Machine-learning estimates, not calculations

crystal & case & method & result \\
\hline
4H-SiC & Ga substituting for C paired with Pt on the C sublattice at nearest-neighbour distance & ML-HSE06 & pair binding energy (Ga_C(+1) + Pt_C(+2) → Ga_C–Pt_C(+3)) 0.88 eV \\
monoclinic HfO2 & C interstitial paired with a K interstitial & ML-estimated HSE06 & Fermi-level-dependent binding energy at the host's own trapped hole's level -0.58 eV \\